Estimates for ideal, clean interfaces

At the ML-r2SCAN+rVV10 level, Ti3B4(001) (Immm) on a Ti2GaN(10-10) (P63/mmc) substrate shows an interface separation energy of 2.7 J m-2.